Estimates for ideal, clean interfaces

Q: What does estimated r2SCAN+rVV10 give for a film of cubic ZrC(100) on monoclinic LaVO<sub>4</sub>(010) (remark: this method failed a lab check: work of separation)?
A: The separation work is 1.3 J m-2.

Q: What does estimated r2SCAN+rVV10 give for a film of orthorhombic YGe(001) on tetragonal SrMoO<sub>4</sub>(001) (remark: this method failed a lab check: work of separation)?
A: The separation work is 1.03 J m-2.

Task: estimate the estimated r2SCAN+rVV10 result for a film of C40 TaGe<sub>2</sub>(10-11) on orthorhombic Cu<sub>3</sub>Sn(100).
Answer: separation work 2.18 J m-2

Q: What does estimated r2SCAN+rVV10 give for a film of α2-Ti<sub>3</sub>Al(10-10) on tetragonal SnO<sub>2</sub>(101) (remark: this method failed a lab check: work of separation)?
A: The separation work is 5.61 J m-2.

Q: What does estimated r2SCAN+rVV10 give for a film of hexagonal ZnO(0001)B on cubic RbCl(100)?
A: The separation work is 0.82 J m-2.

Q: What does estimated r2SCAN+rVV10 give for P4/nmm HfSiS(001) on P42/mnm CrO2(100)?
A: The separation work is 0.62 J m-2.

Task: estimate the estimated r2SCAN+rVV10 result for a film of orthorhombic GeS(100) on rhombohedral LiNbO<sub>3</sub>(11-20).
Answer: separation work 0.29 J m-2

Task: estimate the estimated r2SCAN+rVV10 result for a film of tetragonal MoO<sub>2</sub>(100) on rock-salt MgO(100) (remark: this method failed a lab check: work of separation).
Answer: separation work 0.7 J m-2